Estimated by a model fitted to DFT

Compound & Space group & System & Method & Remark & Result \\
\hline
rutile SnO2 & P42/mnm & As on O's site next to Ca on Sn's site & surrogate hybrid DFT (HSE06) & shallow levels aren't counted & E(+3/+1) - E$_{VBM}$ 1.67 eV \\
beta-Si$_{3}$N$_{4}$ & - & Mg-for-Si substitution complexed with a Nb-for-Si substitution (Mg$_\text{Si}$–Nb$_\text{Si}$) & ML-predicted hybrid DFT (HSE06) & - & pairing energy ((Mg$_\text{Si}$-Nb$_\text{Si}$)′ formed from Mg$_\text{Si}$′′ + Nb$_\text{Si}^{•}$, isolated defects minus complex) 1.5 eV \\
monoclinic HfO$_{2}$ & P2$_{1}$/c & F-for-O substitution complexed with a Li-for-Hf substitution (F$_\text{O}$–Li$_\text{Hf}$) & ML-estimated hybrid DFT (HSE06) & - & pairing energy ((F$_\text{O}$-Li$_\text{Hf}$)$^{•}$ formed from F$_\text{O}^{•}$ + Li$_\text{Hf}^{×}$, isolated defects minus complex) 0.63 eV \\
diamond-cubic Ge & Fd-3m & Sn on Ge's site next to interstitial F & ML-predicted hybrid DFT (HSE06) & - & pairing energy ((Sn$_\text{Ge}$-F$_\text{i}$)$^{•}$ formed from Sn$_\text{Ge}^{×}$ + F$_\text{i}^{•}$, isolated defects minus complex) -0.02 eV \\
h-BN & P6$_{3}$/mmc & N vacancy complexed with Ni at an interstitial site (V$_\text{N}$–Ni$_\text{i}$) & ML-predicted hybrid DFT (HSE06) & - & pairing energy (Fermi level in the middle of the gap, isolated defects minus complex) 2.31 eV \\
alpha-quartz SiO2 & P3221 & Ga on O's site next to Ga on Si's site & ML-predicted hybrid DFT (HSE06) & shallow levels aren't counted & E(+3/+2) - E$_{VBM}$ 0.75 eV \\
c-In$_{2}$O$_{3}$ & - & N-for-O substitution complexed with Mn at an interstitial site (N$_\text{O}$–Mn$_\text{i}$) & ML-hybrid DFT (HSE06) & - & pairing energy (neutral pair from neutral constituents, isolated defects minus complex) 1.61 eV \\
monoclinic ZrO$_{2}$ & P2$_{1}$/c & Ca-for-Zr substitution complexed with K at an interstitial site (Ca$_\text{Zr}$–K$_\text{i}$) & surrogate hybrid DFT (HSE06) & shallow levels aren't counted & E(+1/-1) - E$_{VBM}$ 1.11 eV \\
zinc-blende BAs & F-43m & interstitial Be (Be$_\text{i}$) diffusion, neutral charge state & ML-DFT (r2SCAN) & - & migration barrier 0.9 eV \\
cuprite Cu$_{2}$O & Pn-3m & interstitial Co (Co$_\text{i}$) diffusion, 1+ charge state & ML-DFT (r2SCAN) & - & migration barrier 0.7 eV \\
HfZrO4 & Pc & Na on Zr's site next to Zn on Hf's site, an ordered alloy & estimated hybrid DFT (HSE06) & shallow levels aren't counted & E(+1/0) - E$_{VBM}$ 0.71 eV \\
β-Ga$_{2}$O$_{3}$ & C2/m & interstitial N (N$_\text{i}$) diffusion, 1- charge state & estimated hybrid DFT (HSE06) & - & migration barrier 1.42 eV \\
orthorhombic YF$_{3}$ & Pnma & interstitial As (As$_\text{i}$) diffusion, 5+ charge state & estimated DFT (r2SCAN) & - & migration barrier 2.37 eV \\
4H-SiC & P6$_{3}$mc & Ti-for-Si substitution complexed with Cl at an interstitial site (Ti$_\text{Si}$–Cl$_\text{i}$) & ML-predicted hybrid DFT (HSE06) & shallow levels aren't counted & E(+1/0) - E$_{VBM}$ 2.35 eV \\
wurtzite AlN & - & C at an interstitial site complexed with a native N interstitial (C$_\text{i}$–N$_\text{i}$) & ML-predicted hybrid DFT (HSE06) & shallow levels aren't counted & E(+1/0) - E$_{VBM}$ 3.18 eV \\
hexagonal La2O3 & P-3m1 & Ga on O's site next to Re on La's site & ML-estimated hybrid DFT (HSE06) & - & pairing energy ((Ga$_\text{O}$-Re$_\text{La}$)$^{•••••••}$ formed from Ga$_\text{O}^{•••••}$ + Re$_\text{La}^{••}$, isolated defects minus complex) -0.23 eV \\